The numbers that follow are not calculations or measurements: all are machine-learned estimates of what the specified method would give. Some random noise has been added.

The table lists the ML-r2SCAN interfacial segregation energy (energy at the preferred interface site, taking the semiconductor interior as zero) for Sb occupying one Si site at the junction of Sn and Si(111) (remark: an idealized interface) as -1.0 eV.
Our ML-r2SCAN estimate of the interface segregation energy (lowest-energy interface site minus semiconductor bulk site) for Be substituting for Ge where Sn meets Ge(100) (remark: an idealized interface) is about 0.3 eV.
If ML-r2SCAN is used for interstitial Ru sitting between the Mo (bcc) film and the Si(100) surface (remark: an idealized interface), the resulting bulk-to-interface transfer energy (dopant energy at the best interface site minus that in the semiconductor) is about -1.66 eV.
Note that the ML-r2SCAN interface segregation energy (referenced to the dopant inside the semiconductor, negative if the best interface site attracts it) for an interface between LaIr5 (relaxed from COD 1523280) and Si(111) containing the P_Si substitutional defect (remark: an idealized interface) is -1.0 eV.
The short answer is that the ML-r2SCAN interface segregation energy (referenced to the dopant inside the semiconductor, negative if the best interface site attracts it) for the H interstitial at the junction of Rh (fcc) and SiGe(100) (remark: an idealized interface) is about -1.40 eV.
The ML-r2SCAN value of the interface segregation energy for interstitial Ni at the interface of SiGe(100) with an overlayer of Y3Si5 (remark: an idealized interface) is -1.3 eV.
ML-r2SCAN predicts the interface segregation energy (lowest-energy interface site minus semiconductor bulk site) for a single Cl interstitial located at the Si(100)/amorphous Y0.8Al0.2O1.5 boundary (remark: an idealized interface; a learned potential made the glass) to be -5.41 eV.
When interstitial Al at the interface between ScNi2Ga and Si(110) (remark: an idealized interface) is treated with ML-r2SCAN, the interfacial segregation energy is about -3.3 eV.
For the NbGe2/Si(110) heterointerface hosting the Te-on-Si substitution (remark: an idealized interface), the bulk-to-interface segregation energy expected from ML-r2SCAN is -2.3 eV.
Property: segregation energy (dopant energy at the best interface site minus that inside the semiconductor); system: As substituting for Ge at the boundary between Ge(100) and a film of LaGe (remark: an idealized interface); ML-r2SCAN value: -1.62 eV.
